Surrogate-model predictions (not first-principles results).

[ML-r2SCAN+rVV10 with HSE06 band edges] LuMg(100)/LuVO4(110) Schottky contact (remark: this method failed a lab check): n-type barrier height = 0.39 eV
[ML-DFT (r2SCAN)] Y6Mn2GaIr18 (C2/c), (310) surface: work function = 4.19 eV
[ML-HSE06 with spin-orbit coupling] Cs2Sr4SiAg2HgTe9 (Pmm2): predicted energy band gap = 1.06 eV
[ML-hybrid DFT (HSE06)] Sb2Se (C2/m, no. 12): predicted energy band gap = 0.00 eV
[an ML model of the study of a defect (r2SCAN+rVV10, against HSE06's band edges)] tetrafluorobenzoquinone (P21/c, no. 14), germanium at the carbon position (remark: further charges may be stable): defect formation enthalpy at mid-gap EF under the growth conditions most favourable to the defect = 2.92 eV
[ML-DFT (r2SCAN)] AgMo3S4Br4 (Pmm2), (021) surface: E_ads of OH (r2SCAN) = -0.06 eV
[ML-r2SCAN+rVV10 with HSE06 band edges] monolayer Bi2Se3 on Nb2CS2 (remark: this method failed a lab check): n-type barrier height = 0.17 eV
[ML-r2SCAN with HSE06 band edges] Pt3In/GaN(10-10) interface (remark: this method failed a lab check): n-type barrier height = 1.51 eV
[ML-HSE06+SOC] interface of GaP with ZnSe, pseudomorphic on Al0.25Ga0.75P(001) (remark: this method failed a lab check): valence band discontinuity ΔEv (positive if higher in the first layer) = 0.21 eV
[ML-DFT (r2SCAN)] BaCa4MnCoO10 (Pca21): direction-averaged phonon thermal conductivity of the isotopically pure crystal at 300 K from the Boltzmann transport equation with r2SCAN = 1.99 W/(m·K)
[ML-DFT (r2SCAN)] trimagnesium dinitride (R-3m, no. 166): ΔHf = -0.76 eV atom⁻¹
[ML-DFT (r2SCAN)] palladium rhodium telluride Pd2RhTe6 (C2/m, no. 12), (001)-oriented surface: adsorption energy E_ads of O at the r2SCAN level = 1.70 eV
[ML-r2SCAN+rVV10] In12As2S9N8 (I4/m): compression modulus = 72 GPa
[ML-RPBE] caesium ruthenate (Pnma, no. 62), (010)-oriented surface: ΔE_H (RPBE) = -0.63 eV
[ML-DFT-PBEsol] Zn10B3W4 (P63mc, no. 186): ΔHf = -0.06 eV atom⁻¹
[ML-DFT (r2SCAN)] Ca3Nb4O12F2 (R-3m, no. 166): ε(0) = 100
[ML-DFT (r2SCAN)] amorphous Si-Ti-Zn-O (cation ratio Si:Ti:Zn = 84:11:5) (remark: a learned potential made the glass): ε(0) = 4.63
[ML-r2SCAN+rVV10] rubidium niobate (R3m, no. 160): compression modulus = 104 GPa
[ML-DFT (r2SCAN)] Zr3Cd on amorphous ZrO2 (remark: a learned potential made the glass): work of adhesion Wad for rigid separation = 3.32 J m-2
[ML-r2SCAN+rVV10] monoclinic ZrO2(110) on CdTe(110) (remark: this method failed a lab check): work of separation W_sep = 0.46 J m-2
[ML-r2SCAN and r2SCAN+rVV10] zinc phosphorus triselenide (R-3, no. 148): high-frequency dielectric constant = 7.78
[ML-r2SCAN+rVV10] AgScO2(0001) on bcc W(110) (remark: this method failed a lab check): work of separation W_sep = 1.97 J m-2
[ML-r2SCAN+rVV10] Mg4Be7Zn4HgS16 (I-4, no. 82): effective mass of a hole (m*h) = 1.34 mₑ
[an ML model of a dielectric-dependent hybrid+SOC] interface of β-(InxGa1−x)2O3 (x = 0.125) with β-(AlxGa1−x)2O3 (x = 0.625), pseudomorphic on β-Ga2O3(001) (remark: this method failed a lab check): valence band discontinuity ΔEv (positive if higher in the first layer) = 0.19 eV
[ML-DFT (r2SCAN)] Rb2SeO3 (C2/m, no. 12): predicted energy band gap = 4.67 eV
[ML-r2SCAN with HSE06 band edges] ReB2/GaN(10-10) interface (remark: this method failed a lab check): n-type barrier height = 0.64 eV
[ML-r2SCAN+rVV10] LiZnN(110) on PbS(110), fit 2 (remark: this method failed a lab check): work of separation W_sep = 0.94 J m-2
[an ML model of a dielectric-dependent hybrid+SOC] interface of β-Al0.5In0.25Ga1.25O3 with β-Al1.25In0.25Ga0.5O3, pseudomorphic on β-Al0.25Ga1.75O3(010) (remark: this method failed a lab check): valence band discontinuity ΔEv (positive if higher in the first layer) = 0.25 eV
[ML-r2SCAN+rVV10] CoAl(110) on IrSi(010) (MnP structure) (remark: this method failed a lab check): work of separation W_sep = 3.89 J m-2
[ML-DFT (r2SCAN)] Ta2Ni/Cd2SeTe(110) interface: interface energy = 0.96 J m-2
[ML-r2SCAN+U+rVV10] Pu2Cd9Tc2Se3F47 (Pccm, no. 49): ΔHf = -2.51 eV atom⁻¹
[ML-DFT (r2SCAN)] scandium pyrosilicate (P21/m, no. 11): direction-averaged phonon thermal conductivity of the isotopically pure crystal at 300 K from the Boltzmann transport equation with r2SCAN = 8.2 W/(m·K)